Estimates, from a fitted model

For each compound: ML-estimated static dielectric constant; ML-estimated formation enthalpy [eV/at.]; ML-estimated bulk modulus K [gigapascals]; ML-estimated band-gap energy [electronvolts]
SrTi(GeO3)3: 12.6, -2.45, 100, 3.88
SrCaP2H2O8: 8.2, -2.71, 67, 7.76
CuF0.99Cl0.01: 7.8, -1.23, 65, 2.85
Ta3FeSb3AsO19: 16.0, -2.15, 120, 2.90
Na2HfMoO6: 31.2, -2.62, 110, 2.91
CdFe2Cu2O6: 17.1, -1.28, 150, 1.49
LaAl3(NdTe3)4: 20.5, -1.30, 47, 0.90
Sr2HfH8O8: 10.7, -1.99, 48, 5.54
BaLiAl9O15: 9.4, -3.41, 130, 6.65
La2S5: 14.5, -1.85, 61, 2.35
Cs2Rb3Sn2I9: 10.6, -1.23, 9, 2.23
NaGeAlO4: 6.1, -2.59, 57, 5.85
Mg16Ni3Ge2PbO24: 12.3, -2.61, 160, 4.29
Zn0.97Cd0.03Se: 8.9, -0.85, 63, 2.61
Na4SeO5: 7.5, -1.67, 55, 3.73
ScBr3: 7.3, -1.99, 15, 3.95
La2V2GeO9: 16.2, -2.96, 120, 1.98
Zn3O: 18.4, -0.64, 79, 1.26
Cd3NiSe4O12: 9.0, -1.16, 52, 3.96
BaCu2P2O8: 8.4, -2.30, 55, 2.66
Li2Mg2W3O12 [P213]: 7.2, -2.48, 70, 4.48
K2EuTa2O7: 39.5, -3.04, 110, 2.60
Cu1.6Bi0.4O: 16.6, -0.62, 69, 1.33
Gd2Mn2O7: 18.4, -2.88, 200, 1.97
ErTiPO6: 14.9, -3.26, 130, 3.61
KIn(SiO3)2: 7.3, -2.74, 90, 5.25
LiTi2InO6: 26.6, -2.82, 140, 3.69
K2Mn3H6Pb3F20: 11.7, -2.39, 41, 4.94
Ni4Ta2O9 [P-3c1]: 12.9, -2.11, 190, 3.37
EuTl2F4: 12.9, -2.79, 29, 2.65
SmTiTa0.95Nb0.05O6: 39.3, -3.42, 150, 3.57
GeMoPbO6: 30.7, -1.82, 80, 3.32